| Crystal | Symmetry | System | Method | Surface energy [J/m²] |
|---|---|---|---|---|
| Lu12V8C19(0001) surface | R-3m | - | ML-r2SCAN meta-GGA | 1.67 |
| SrTb2O4(001) surface | Pnma | - | ML-r2SCAN+rVV10 | 1.20 |
| Be8Ge3Si4CP16 | I-4 | (100) surface | ML-r2SCAN meta-GGA | 1.30 |
| Pd4PbSnBi2(100) surface | Cm | - | ML-r2SCAN+rVV10 | 0.92 |
| Zr2Ga4Cu3Ir(010) surface | P-1 | - | ML-r2SCAN meta-GGA | 1.56 |
| NbAs | P-6m2 | (11-20) surface | ML-r2SCAN meta-GGA | 2.10 |
| CdGa4Sb4S(01-15) surface | R3m | - | ML-r2SCAN+rVV10 | 0.72 |
| Ta7RuC8(100) surface | Fm-3m | - | ML-r2SCAN meta-GGA | 1.61 |
| ScZn3(21-31) surface | P63/mmc | - | ML-r2SCAN meta-GGA | 1.34 |
| Hf2GeO2(104) surface | I4/mmm | - | ML-r2SCAN meta-GGA | 1.15 |
| CsC4O2N2H3S | C2/m | (10-1) surface | ML-r2SCAN+rVV10 | 0.20 |
| PdPtZn | Pm | (102) surface | ML-r2SCAN meta-GGA | 1.58 |